Estimated by a model fitted to DFT

Task: estimate the surrogate HSE06 result for As on Mo's site next to Nb on Mo's site in 2H-MoS2.
Answer: defect-pair binding energy for As_Mo(0) + Nb_Mo(-1) → As_Mo–Nb_Mo(-1) 0.01 eV

Task: estimate the ML-predicted HSE06 result for a nearest-neighbor pair of a K interstitial and Al on the C site in 3C-SiC.
Answer: complex binding energy, Al_C(-1) + K_i(+1) → Al_C–K_i(0) 0.85 eV

Task: estimate the surrogate HSE06 result for an interstitial Co atom in the first coordination shell of one Zn atom in place of a host Ga atom in wurtzite GaN in P63mc (remark: shallow levels aren't counted).
Answer: position of the +1/0 level above the VBM 1.97 eV

Q: What does estimated HSE06 give for the B_Zr-W_Zr complex in monoclinic ZrO2 in P21/c (remark: shallow levels aren't counted)?
A: The transition level above valence band (-1/-2) is 4.88 eV.